formula; symmetry; case; method; valence band maximum below the vacuum level [eV]
Rb2CdCl4; P1; (010) surface, from the bulk band edges; ML-r2SCAN+rVV10; 6.7
monoclinic Cd2Be2TeSe3(001) slab; #5; from the bulk band edges; ML-HSE06; 6.0
orthorhombic C5H9NO4(101) slab; #72; from the bulk band edges; ML-HSE06; 7.1
trigonal NiMn(CrO4)2(10-11) slab; #164; from the bulk band edges; ML-HSE06; 8.1
monoclinic LiAg2GeAsS5(001) slab; #5; from the bulk band edges; ML-r2SCAN; 5.6
In2TaO5; C2/c; (001) surface, from the bulk band edges; ML-r2SCAN+rVV10; 5.7
tetragonal palladium(II) sulfide (PdS); #84; (101) facet, from the bulk band edges; ML-HSE06; 6.2
triclinic AuNbF6 (gold niobium fluoride); #2; (01-1) facet, from the bulk band edges; ML-HSE06; 8.3
cubic Ba2NiSO6(211) slab; #225; from the bulk band edges; ML-HSE06; 6.2
triclinic C13H18BrNO2S(1-11) slab; #2; from the bulk band edges; ML-HSE06; 6.3
CaMo3O10; P21/c; (100) surface, from the bulk band edges; ML-r2SCAN; 8.3
ZnO2; I4/mmm; (100) surface, from the bulk band edges; ML-HSE06; 6.5